Estimates for ideal, clean interfaces

With ML-predicted r²SCAN+rVV10, we obtain for Fm$\bar{3}$m Li$_{2}$O(111)/Pnma GdScO$_{3}$(100) a work of separation (WoS) of 0.92 J m⁻². With ML-predicted r²SCAN+rVV10, we obtain for P42/nmc HfO2(100) on R3m Sb2TeSe2(0001) a work of separation (WoS) of 0.48 J m⁻². Calculations on Pnma SrNbO$_{3}$(010)/Pm$\bar{3}$m Ni$_{3}$Ge(100) with ML-predicted r²SCAN+rVV10 yield a work of separation (WoS) of 3.17 J m⁻². With ML-predicted r²SCAN+rVV10, we obtain for F$\bar{4}$3m ScNiBi(100)/I$\bar{4}$2m Cu$_{2}$HgSiTe$_{4}$(001) a work of separation (WoS) of 1.92 J m⁻². With ML-predicted r²SCAN+rVV10, we obtain for Pa$\bar{3}$ PdSb$_{2}$(100)/P6$_{3}$/mmc Be(10$\bar{1}$1) a work of separation (WoS) of 1.6 J m⁻². With ML-predicted r²SCAN+rVV10, we obtain for Pm$\bar{3}$m ScRh$_{3}$(110)/Pa$\bar{3}$ PdSb$_{2}$(110) a work of separation (WoS) of 3.7 J m⁻². With ML-predicted r²SCAN+rVV10, we obtain for P$\bar{3}$1m SrSb$_{2}$O$_{6}$(11$\bar{2}$0)/Pnma Sr$_{2}$Si(100) a work of separation (WoS) of 2.24 J m⁻². Calculations on Pm$\bar{3}$m SrHg(100)/Pm$\bar{3}$m KMgH$_{3}$(100) with ML-predicted r²SCAN+rVV10 (remark: this method failed a lab check: work of separation) yield a work of separation (WoS) of 0.5 J m⁻². With ML-predicted r²SCAN+rVV10, we obtain for Fd$\bar{3}$m Lu$_{2}$Ti$_{2}$O$_{7}$(110)/P$\bar{4}$m2 Ga$_{2}$AsP(100) [zincblende (110)] a work of separation (WoS) of 0.53 J m⁻². With ML-predicted r²SCAN+rVV10, we obtain for P6$_{3}$/mmc TaS$_{2}$(0001)/Pm$\bar{3}$m CoAl(110) a work of separation (WoS) of 1.93 J m⁻². Calculations on Fm$\bar{3}$m LaTe(100)/Pnma GeSe(100) with ML-predicted r²SCAN+rVV10 (remark: this method failed a lab check: work of separation) yield a work of separation (WoS) of 1.02 J m⁻². With ML-predicted r²SCAN+rVV10, we obtain for P4/mbm YB$_{4}$(110)/P$\bar{3}$m1 Sc$_{2}$C(01$\bar{1}$1) a work of separation (WoS) of 3.47 J m⁻².